formula  symmetry  theory  result
orthorhombic In₄Sc₃Y  Pmma, no. 51  ML-r2SCAN  elastic stiffness C66 54 GPa
tetragonal HfMnGeO₆  P4₂nm, no. 102  ML-r2SCAN+U  vibrational energy at 0 K 75 meV atom⁻¹